Task: estimate the ML-r2SCAN meta-GGA result for Ca2Pt6Si3 (space group P-62m).
Answer: absorptive part ε_2 of the interband dielectric function averaged from 800 to 2500 nm 32.9

Task: estimate the ML-r2SCAN meta-GGA result for Ag3Pd3IrO8 (space group C2/m).
Answer: absorptive part ε_2 of the interband dielectric function averaged from 800 to 2500 nm 8.1

Task: estimate the ML-r2SCAN meta-GGA result for SrY2Ni4Ag2 (space group Pmma).
Answer: absorptive part ε_2 of the interband dielectric function averaged from 800 to 2500 nm 36.1

Task: estimate the ML-r2SCAN meta-GGA result for ScTh4Se8 (space group R-3m).
Answer: absorptive part ε_2 of the interband dielectric function averaged from 800 to 2500 nm 3.6

Q: What does ML-r²SCAN+rVV10 give for Ga2InBi2 (space group P63/mmc)?
A: The absorptive part ε_2 of the interband dielectric function averaged from 800 to 2500 nm is 61.7.

Task: estimate the ML-r²SCAN+rVV10 result for CuCrSnTe4 (space group Imma).
Answer: absorptive part ε_2 of the interband dielectric function averaged from 800 to 2500 nm 10.1

Task: estimate the ML-r2SCAN meta-GGA result for In3Ga3CuRh11 (space group F-43m).
Answer: absorptive part ε_2 of the interband dielectric function averaged from 800 to 2500 nm 49.4

Q: What does ML-r²SCAN+rVV10 give for La2AsS (space group P-3m1)?
A: The absorptive part ε_2 of the interband dielectric function averaged from 800 to 2500 nm is 4.4.

Task: estimate the ML-r²SCAN+rVV10 result for La3Ac2ScTe6 (space group C2/m).
Answer: absorptive part ε_2 of the interband dielectric function averaged from 800 to 2500 nm 5.6

Q: What does ML-r2SCAN meta-GGA give for MnAl4 (space group I4/mmm)?
A: The absorptive part ε_2 of the interband dielectric function averaged from 800 to 2500 nm is 40.2.

Task: estimate the ML-r2SCAN meta-GGA result for Ag2Sb2Bi (space group P4/mbm).
Answer: absorptive part ε_2 of the interband dielectric function averaged from 800 to 2500 nm 56.6

Task: estimate the ML-r2SCAN meta-GGA result for Zn5Ga3 (space group I-4m2).
Answer: absorptive part ε_2 of the interband dielectric function averaged from 800 to 2500 nm 53.2

Task: estimate the ML-r2SCAN meta-GGA result for BaIr2InSr (space group I4mm).
Answer: absorptive part ε_2 of the interband dielectric function averaged from 800 to 2500 nm 18.2

Q: What does ML-r²SCAN+U give for Sr4NiNb3O12 (space group Im-3m)?
A: The absorptive part ε_2 of the interband dielectric function averaged from 800 to 2500 nm is 1.0.

Q: What does ML-r2SCAN meta-GGA give for Ta4C3Se2 (space group P-3m1)?
A: The absorptive part ε_2 of the interband dielectric function averaged from 800 to 2500 nm is 29.1.

Q: What does ML-r2SCAN meta-GGA give for Np6InGa2 (space group Immm)?
A: The absorptive part ε_2 of the interband dielectric function averaged from 800 to 2500 nm is 45.9.

Q: What does ML-r2SCAN meta-GGA give for SrSc2Mg4 (space group Immm)?
A: The absorptive part ε_2 of the interband dielectric function averaged from 800 to 2500 nm is 35.8.

Q: What does ML-r²SCAN+rVV10 give for BaNiSn2 (space group Cmcm)?
A: The absorptive part ε_2 of the interband dielectric function averaged from 800 to 2500 nm is 20.9.

Q: What does ML-r2SCAN meta-GGA give for MoPt2Al (space group P4/mmm)?
A: The absorptive part ε_2 of the interband dielectric function averaged from 800 to 2500 nm is 34.9.

Task: estimate the ML-r2SCAN meta-GGA result for Zn5Ni3BiPd3 (space group I-43m).
Answer: absorptive part ε_2 of the interband dielectric function averaged from 800 to 2500 nm 41.4

Q: What does ML-r2SCAN meta-GGA give for Ir2CuW3 (space group P-6m2)?
A: The absorptive part ε_2 of the interband dielectric function averaged from 800 to 2500 nm is 37.3.

Task: estimate the ML-r2SCAN meta-GGA result for Ga2AuZn8 (space group C2/m).
Answer: absorptive part ε_2 of the interband dielectric function averaged from 800 to 2500 nm 68.1

Q: What does ML-r2SCAN meta-GGA give for RhPdPtSi2 (space group P4/nmm)?
A: The absorptive part ε_2 of the interband dielectric function averaged from 800 to 2500 nm is 17.7.

Task: estimate the ML-r2SCAN meta-GGA result for Ba23Y2Al40Pt4 (space group P-3m1).
Answer: absorptive part ε_2 of the interband dielectric function averaged from 800 to 2500 nm 31.8

Q: What does ML-r2SCAN meta-GGA give for Y2Au3Si2 (space group C2/m)?
A: The absorptive part ε_2 of the interband dielectric function averaged from 800 to 2500 nm is 24.6.

Q: What does ML-r2SCAN meta-GGA give for TaGaRh4 (space group Pmc21)?
A: The absorptive part ε_2 of the interband dielectric function averaged from 800 to 2500 nm is 46.8.

Task: estimate the ML-r2SCAN meta-GGA result for Y6Cu3Si8Ag2Pd6 (space group I4/mmm).
Answer: absorptive part ε_2 of the interband dielectric function averaged from 800 to 2500 nm 30.2

Q: What does ML-r2SCAN meta-GGA give for Y3IrO (space group Pm-3m)?
A: The absorptive part ε_2 of the interband dielectric function averaged from 800 to 2500 nm is 21.6.

Q: What does ML-r2SCAN meta-GGA give for Pd12P2H5 (space group P4mm)?
A: The absorptive part ε_2 of the interband dielectric function averaged from 800 to 2500 nm is 36.4.

Q: What does ML-r2SCAN meta-GGA give for NiZn2Ge2 (space group C2/m)?
A: The absorptive part ε_2 of the interband dielectric function averaged from 800 to 2500 nm is 39.0.

Q: What does ML-r2SCAN meta-GGA give for Cu6In2Si (space group R-3m)?
A: The absorptive part ε_2 of the interband dielectric function averaged from 800 to 2500 nm is 43.6.

Q: What does ML-r2SCAN meta-GGA give for Pt5Ni5Zn2 (space group C2/m)?
A: The absorptive part ε_2 of the interband dielectric function averaged from 800 to 2500 nm is 55.2.